Task: estimate the ML-r²SCAN result for TiMn3Tl8F24 (C2/m) (remark: without LO-TO splitting).
Answer: highest optical phonon frequency at Γ 595 1/cm

Q: What does ML-r2SCAN+rVV10 give for ordered ZnSe0.8S0.2 (P3m1) (remark: without LO-TO splitting)?
A: The highest optical phonon frequency at Γ is 323 1/cm.

Q: What does ML-r²SCAN give for V4SiTe4S4 (F-43m) (remark: without LO-TO splitting)?
A: The highest optical phonon frequency at Γ is 437 1/cm.

Task: estimate the ML-r²SCAN result for Y3Si2As4 (P21/c) (remark: without LO-TO splitting).
Answer: highest optical phonon frequency at Γ 444 1/cm